Machine-learning estimates for materials that may not exist.

crystal & space group & theory & conduction-band effective mass [mₑ] \\
\hline
Sr$_{3}$NiSb$_{2}$O$_{9}$ & C2/m & ML-r2SCAN+U & 0.35 \\
Ta$_{5}$Tl$_{2}$Bi$_{3}$O$_{20}$ & P-1 & ML-r2SCAN+rVV10 & 0.96 \\
RbV2O4(BrO3)3 & C2/m & ML-r2SCAN & 4.5 \\
C13H11CuNO4 & Cc & ML-r2SCAN+rVV10 & 18.3 \\
CsPH4 & Cmcm & ML-r2SCAN & 0.61 \\
ZnB3O4(OH)3 & P21/c & ML-r2SCAN & 0.58 \\
Cs$_{2}$KAlH$_{6}$ & Fm-3m & ML-r2SCAN & 0.42 \\
YIn$_{5}$Se$_{3}$S$_{6}$ & P6$_{3}$cm & ML-r2SCAN+rVV10, without spin-orbit coupling, over all directions & 0.29 \\
Cu$_{3}$Ce$_{2}$BiS$_{6}$ & C2/m & ML-r2SCAN+rVV10 & 3.2 \\
CaHg$_{2}$Te$_{4}$O$_{12}$ & P4/mmm & ML-r2SCAN+rVV10 & 0.87 \\
C$_{11}$H$_{12}$Cl$_{2}$N$_{6}$O & P-1 & ML-r2SCAN+rVV10 & 6.7 \\
KLi$_{8}$PaTiO$_{11}$ & P2$_{1}$/c & ML-r2SCAN & 13.8 \\